Learned estimates of DFT results for possibly hypothetical materials (not first-principles results)

Within ML-r²SCAN+rVV10, Li₂MgSiTe₂S₂ [Fmm2, no. 42] is found to have an isotope-pure κ_ph at room temperature, averaged over directions (BTE, r2SCAN) of 4.9 W/m·K.

Within ML-r2SCAN, the Cd₂SeTe(001)–LaPb₃ interface is found to have an interfacial energy of -0.70 J m-2.

Within ML-r²SCAN with HSE06 band edges, Cu substituting for Zn in zinc sulfide [F4̄3m, no. 216] (in the growth that favours it most) (remark: further charges may be stable) is found to have a defect formation enthalpy with the Fermi energy at midgap of 0.07 eV.

Within ML-r²SCAN+rVV10, Al(001)/quartz-structured SiO₂(0001) (remark: this method failed a lab check) is found to have a work of separation of 0.21 J m-2.

Within ML-r2SCAN, amorphous SiO2/HfO2 with an oxide layer of 50% Ag and 50% Ge (remark: a learned potential made the glass; this method failed a lab check; the HfO2 is largely crystalline) is found to have a ΔV_th of -0.710 V.

Within ML-r²SCAN+rVV10, a (131)-oriented surface of Y₂In₂As₂Se₆O₃ [C222₁, no. 20] is found to have an ionisation energy of 5.42 eV.

Within ML-r2SCAN, Si–Ti–Y–O–N glass (25 at.% Si, 5.7 at.% Ti, 5 at.% Y, 54.6 at.% O and 9.6 at.% N) (remark: a learned potential made the glass) is found to have an energy of formation per atom of -2.75 eV/atom.

Ag(111)/α-cristobalite-structured SiO₂(101) was studied in ML-r²SCAN+rVV10 with HSE06 band edges, where its E_c − E_F at the interface equals 3.64 eV.